CoMnSi₃ [Pbcn, No. 60], at 300 K
functional: ML-DFT-r2SCAN
isotopically pure lattice thermal conductivity: 8.3 W/m·K

AuTlS [Cmcm, No. 63], at 300 K
functional: ML-r2SCAN+rVV10
isotopically pure lattice thermal conductivity: 0.89 W/m·K

Ta₆Ba₃Ge₄O₂₆ [P-62m, No. 189], at 300 K
functional: ML-DFT-r2SCAN
isotopically pure lattice thermal conductivity: 2.90 W/m·K

ZnFe2O4 [P21/m], at 300 K
functional: ML-r2SCAN+U
isotopically pure lattice thermal conductivity: 6.9 W/m·K

Ba₂Rb₂O₃ [R-3m, No. 166], at 300 K
functional: ML-DFT-r2SCAN
isotopically pure lattice thermal conductivity: 1.60 W/m·K

InZr₄LaCl₁₁F₁₁ [Ibam, No. 72], at 300 K
functional: ML-DFT-r2SCAN
isotopically pure lattice thermal conductivity: 0.79 W/m·K

Al₇Ga₂₄BN₃₂ [P1, No. 1], at 300 K
functional: ML-DFT-r2SCAN
isotopically pure lattice thermal conductivity: 76 W/m·K

Sr5Ca5Np2N10 [C2/m], at 300 K
functional: ML-DFT-r2SCAN
isotopically pure lattice thermal conductivity: 2.75 W/m·K

K3WS4 [Pnma], temperature: 300
functional: ML-r2SCAN+rVV10
r2SCAN-BTE orientationally averaged lattice thermal conductivity at 300 K in the isotopically pure limit: 0.48 W/m·K

YTiSbO6 [P42nm], temperature: 300
functional: ML-DFT-r2SCAN
r2SCAN-BTE orientationally averaged lattice thermal conductivity at 300 K in the isotopically pure limit: 7.1 W/m·K

CaB₂Se₄ [P4/n, No. 85], at 300 K
functional: ML-DFT-r2SCAN
isotopically pure lattice thermal conductivity: 2.29 W/m·K

Cr₂ScK₃S₆ [C2/m, No. 12], at 300 K
functional: ML-DFT-r2SCAN
isotopically pure lattice thermal conductivity: 5.0 W/m·K

Np₄US₁₀ [I4/m, No. 87], temperature: 300
functional: ML-r2SCAN+rVV10
r2SCAN-BTE orientationally averaged lattice thermal conductivity at 300 K in the isotopically pure limit: 3.8 W/m·K

calcium arsenide [R-3, No. 148]
functional: ML-r2SCAN+rVV10
r2SCAN-BTE orientationally averaged lattice thermal conductivity at 300 K in the isotopically pure limit: 2.79 W/m·K

Al₂Rb₂Si₃O₁₀ [Fdd2, No. 43], at 300 K
functional: ML-DFT-r2SCAN
isotopically pure lattice thermal conductivity: 1.13 W/m·K

As₂SeTe₂ [P2₁/c, No. 14], at 300 K
functional: ML-r2SCAN+rVV10
isotopically pure lattice thermal conductivity: 1.40 W/m·K

Fr2ZnSn [P21/m], temperature: 300
functional: ML-DFT-r2SCAN
r2SCAN-BTE orientationally averaged lattice thermal conductivity at 300 K in the isotopically pure limit: 0.45 W/m·K

Na2NiSeS [Cmc21], at 300 K
functional: ML-DFT-r2SCAN
isotopically pure lattice thermal conductivity: 2.57 W/m·K

K16HfTh7O24 [C2/m]
functional: ML-r2SCAN+rVV10
r2SCAN-BTE orientationally averaged lattice thermal conductivity at 300 K in the isotopically pure limit: 2.42 W/m·K

Ti2Ga6GePt3O20 [P-6m2], at 300 K
functional: ML-r2SCAN+U
isotopically pure lattice thermal conductivity: 13.6 W/m·K

Hg₄Cu₆Al₂BaS₁₁ [P-1, No. 2], temperature: 300
functional: ML-r2SCAN+rVV10
r2SCAN-BTE orientationally averaged lattice thermal conductivity at 300 K in the isotopically pure limit: 0.47 W/m·K

In₂LiAsTeSe [P-4m2, No. 115], at 300 K
functional: ML-r2SCAN+rVV10
isotopically pure lattice thermal conductivity: 7.6 W/m·K

ScCuBaSe₃ [Cmcm, No. 63], at 300 K
functional: ML-DFT-r2SCAN
isotopically pure lattice thermal conductivity: 2.30 W/m·K

ScTbS₃ [Pnma, No. 62]
functional: ML-DFT-r2SCAN
r2SCAN-BTE orientationally averaged lattice thermal conductivity at 300 K in the isotopically pure limit: 2.06 W/m·K